Approximate values from a learned model for real and hypothetical materials

ML-DFT-r2SCAN run on Ba₆SrBi₂ in P6̄2m finished: shear modulus μ = 8.9 GPa
ML-DFT-r2SCAN run on LuVSn in Pnma finished: shear modulus μ = 49 GPa
ML-DFT-r2SCAN run on Sr₂CdCuAg₄Pd₁₀ in Cmmm finished: shear modulus μ = 37.3 GPa
ML-r²SCAN+rVV10 run on SrBiO₃ in C2/m finished: shear modulus μ = 49 GPa
ML-r²SCAN+U run on BaBe₂Sb₂O₈ in R3̄ finished: shear modulus μ = 52 GPa
ML-DFT-r2SCAN run on Y₆V₃C₂O₈ in P4₂/mnm finished: shear modulus μ = 92 GPa
ML-DFT-r2SCAN run on LaAl₅Fe₂Mo₈W₃ in Immm finished: shear modulus μ = 90 GPa
ML-r²SCAN+rVV10 run on GeBiSe in P-3m1 finished: shear modulus μ = 17.8 GPa